Estimated by a model fitted to DFT

When hexagonal NbN (10-10)/tetragonal Ti4O5 (100) is calculated with surrogate r²SCAN+rVV10, the interfacial work of separation is 2.76 J/m2.
When P63/mmc CrSb(0001) on Imm2 Cu2SnTe3(101) is calculated with surrogate r²SCAN+rVV10, the interfacial work of separation is 1.83 J/m2.